Properties predicted by machine learning for real and hypothetical materials (not calculations):

- Sr2Mn3CrSi4O14 (P1, No. 1): ML-r2SCAN+U electron band mass 2.56 mₑ
- GeAs2Se4 (P1, No. 1): ML-r²SCAN electron band mass 0.57 mₑ
- GeSe (Cmcm, No. 63): ML-r2SCAN+rVV10 electron band mass 0.167 mₑ
- Pa2P3H (C2/m, No. 12): ML-r²SCAN electron band mass 1.70 mₑ
- Na2CaCoCl6 (P4/mmm, No. 123): ML-r2SCAN+U+rVV10 electron band mass 25.4 mₑ
- TlAlAs2S5 (P1, No. 1): ML-r²SCAN electron band mass 0.80 mₑ
- TlAsS4 (P-1, No. 2): ML-r2SCAN+rVV10 electron band mass 0.82 mₑ
- CdSrGeSe4 (P21/m): ML-r2SCAN+rVV10 electron band mass 0.42 mₑ
- RbGaO2 (Fd-3m, No. 227): ML-r²SCAN electron band mass 0.37 mₑ
- InGaAg4As2Se8 (P1, No. 1): ML-r²SCAN electron band mass 0.51 mₑ
- Sr2CoRhO5 (Cmc21, No. 36): ML-r2SCAN+U electron band mass 14.4 mₑ
- MnAuCl4 (P-1, No. 2): ML-r2SCAN+U+rVV10 electron band mass 1.69 mₑ
- MgZrAg2SeS3 (Cm): ML-r²SCAN electron band mass 0.81 mₑ
- C8H8FNO4S (P-1): ML-r2SCAN+rVV10 electron band mass 6.8 mₑ
- KNd2NbGa2O9 (P21/c): ML-r²SCAN electron band mass 3.1 mₑ
- YHf3F15 (R-3c, No. 167): ML-r²SCAN electron band mass 8.3 mₑ
- Rb2Li4H2I3Br (P-43n): ML-r²SCAN electron band mass 0.67 mₑ
- Rb3TlI4 (R-3m, No. 166): ML-r2SCAN+rVV10 electron band mass 0.60 mₑ
- FrMgP (P4/nmm, No. 129): ML-r2SCAN+rVV10 electron band mass 0.263 mₑ
- BeSiN2 (R-3m, No. 166): ML-r²SCAN electron band mass 0.47 mₑ
- SmVS4 (Fmmm, No. 69): ML-r²SCAN electron band mass 1.30 mₑ
- Cs3HIBr (P212121, No. 19): ML-r2SCAN+rVV10 electron band mass 0.72 mₑ
- BiAu3Se6 (P-1, No. 2): ML-r²SCAN electron band mass 0.49 mₑ
- SrCa2Tb2Y4S12 (P-1): ML-r²SCAN electron band mass 0.64 mₑ